Surrogate-model predictions

Y at a Hf site paired with a K interstitial in polar orthorhombic HfO2 was studied in ML-HSE06 (remark: shallow levels aren't counted), where its ε(+1/0) − E_V equals 0.47 eV.
Within ML-predicted HSE06, a complex of an extra, interstitial Cr atom and an O interstitial in β-Ga2O3 (remark: shallow levels aren't counted) is found to have a +2/+1 ionization level above the VBM of 2.01 eV.
Within surrogate HSE06, the nearest-neighbour configuration of C on the O sublattice and Te on the O sublattice in rutile SnO2 (remark: shallow levels aren't counted) is found to have a thermodynamic charge transition level (+8/+6) from the valence band of 0.09 eV.
Within ML-predicted HSE06, Lu on Hf's site next to a vacancy of Zr in Hf0.5Zr0.5O2 in hafnia's polar orthorhombic form, with Hf and Zr in alternate (001) planes (remark: shallow levels aren't counted) is found to have a ε(-1/-2) referenced to the valence band edge of 1.83 eV.